{"compound": "tetragonal iron hafnium niobium oxide (FeHfNbO6)", "space_group": "P4_2nm", "system": "(110) surface plane, from the bulk band edges", "method": "ML-r2SCAN+U", "ionization potential (IP) [eV]": 7.69}
{"compound": "orthorhombic calcium lanthanum niobium nitride (Ca2LaNbN4)", "space_group": "Pmn2_1", "method": "ML-r2SCAN", "mh [m₀]": 2.17}
{"compound": "orthorhombic copper palladium platinum oxide (CuPd2PtO6)", "space_group": "Cmmm", "method": "ML-r2SCAN", "estimated E_gap [eV]": 0.00}
{"compound": "hexagonal beryllium tungsten molybdenum nitride (Be3WMo2N6)", "space_group": "P6_3cm", "system": "(21-31) surface plane", "method": "ML-r2SCAN", "ionization potential (IP) [eV]": 4.11}